Properties predicted by machine learning for materials that may not exist (not first-principles results)

When monoclinic HgCdO₂(100)/tetragonal Ca₂ZnN₂(001) is calculated with ML-r²SCAN+rVV10 with HSE06 band edges, the hole barrier from the film into the substrate is -1.7 eV.